Estimates, from a fitted model

Columns: ML-estimated energy gap [electron volts]; ML-estimated Youngs modulus [GPa]; ML-estimated ε_0; ML-estimated bulk modulus [GPa]
Ga0.56In1.44Se3: 2.0 44.0 11.4 35.4
Bi0.52Y0.48VO4: 2.6 109 24.8 115
Zn0.2Eu0.8Cu2GeS4: 2.3 74 10.6 68
La2PNiCl6: 2.1 49.1 10.3 42.2
RbEuSiS4: 1.8 35.4 9.6 28.8
La4GaSbS9: 2.3 70 18.5 56
Ca1.8Sr0.2ScSbO6: 3.9 220 18.6 159
Zn0.1Cu1.9O: 2.4 37.2 7.4 109
AgPb0.9Cd0.1BrO: 2.1 29.8 17.2 36.1
Cu2ZnSnTe1.56Se2.44: 0.9 62 13.4 57
LiInTe1.9W0.1O6: 4.1 69 15.4 52
Sn0.97Cu0.03S2: 2.0 52 14.2 31.0
Cs2MgSiSe4: 3.1 18.4 7.1 15.8
CsYbZnS2.9O0.1: 2.7 46.7 10.7 33.6
K3.59Tl0.41Hf3Se14: 1.8 32.9 13.7 24.9
CuIn0.96Ga0.04GeSe4: 1.5 53 11.4 40.4
CsSm0.6In0.4Te3O8: 3.6 51 16.0 37.1
Al0.3Ga0.7CuSe2: 1.9 78 9.9 71
Cu3As0.9Sb0.1S4: 1.3 81 12.7 79
CsTmHgTe3 (Cmcm): 1.7 31.1 14.0 21.0
Gd0.08Er0.92Cl3: 6.0 29.6 6.3 24.1
Ba3As3ClO10: 4.9 70 9.3 61
CdCl1.5I0.5: 4.7 26.1 8.8 21.6
BeGeAs2: 1.4 128 11.9 78
FeGeN2: 1.6 233 14.3 184
Ba2CdWSe6: 1.4 46.7 17.8 39.7
C6OBr2F4: 2.9 10.7 3.56 9.0
Cd3N2: 0.41 106 18.9 112
CsAgBaS3: 2.0 33.0 10.1 27.5
Zr0.99Hf0.01TiO4: 3.6 221 44.6 166
V0.9Ga0.1CuO2: 1.4 147 15.9 162
Hg3PISe4 (#186): 2.2 30.7 19.1 26.7